compound  space group  case  method  remark  E(0/-1) - E$_{VBM}$ [eV]
Au$_2$GaBS$_4$  I$\bar{4}$  sulfur vacancy (V$_\text{S}$)  ML-DD-RSH-CAM  further charges may be stable  1.53
Ag2GeO3  P212121  C on O's site  ML-HSE06  further charges may be stable  1.23
B$_3$AsO$_6$  C2/c  antisite arsenic on the boron sublattice (As$_\text{B}$)  ML-r2SCAN with HSE06 band edges  further charges may be stable  4.36
Bi2Si2O7  P21/c  N on O's site  ML-r2SCAN with HSE06 band edges  further charges may be stable  1.34
Sr$_3$Si$_2$As$_4$  C2/c  substitutional sulfur impurity at the arsenic site (S$_\text{As}$)  ML-r2SCAN+rVV10 with HSE06 band edges  further charges may be stable  1.56
MgZnSeS  R3m  substitutional chromium impurity at the magnesium site (Cr$_\text{Mg}$)  ML-HSE06  further charges may be stable  2.32
Pb$_5$Bi$_2$S$_8$  P$\bar{3}$m1  antisite bismuth on the sulfur sublattice (Bi$_\text{S}$)  ML-DD-RSH-CAM  further charges may be stable  0.20
B3 zinc monoxide  -  substitutional carbon impurity at the oxygen site (C$_\text{O}$)  ML-HSE06  further charges may be stable  2.23
GaAlP$_2$  R3m  substitutional nickel impurity at the gallium site (Ni$_\text{Ga}$)  ML-r2SCAN with HSE06 band edges  further charges may be stable  0.85
MoSeTe  P$\bar{6}$m2  molybdenum vacancy (V$_\text{Mo}$)  ML-HSE06  further charges may be stable  0.66
Ag$_2$MgSnS$_4$  I$\bar{4}$  substitutional antimony impurity at the tin site (Sb$_\text{Sn}$)  ML-DD-RSH-CAM  further charges may be stable  2.16
HgIn4P4Se  R3m  P on Se's site  ML-r2SCAN+rVV10 with HSE06 band edges  further charges may be stable  0.10
Zn3Ir6Se4S8  P1  N on Ir's site  ML-DD-RSH-CAM  further charges may be stable  1.06
Ag2 Hg1 S1 Sn1 Te3  No. 8  V_Te defect  ML-HSE06  further charges may be stable  0.48
cadmium(II) sulfide  F$\bar{4}$3m  substitutional chlorine impurity at the sulfur site (Cl$_\text{S}$)  ML-r2SCAN with HSE06 band edges  further charges may be stable  2.41
Na$_3$InN$_2$  P2$_1$/c  substitutional beryllium impurity at the indium site (Be$_\text{In}$)  ML-r2SCAN with HSE06 band edges  further charges may be stable  1.02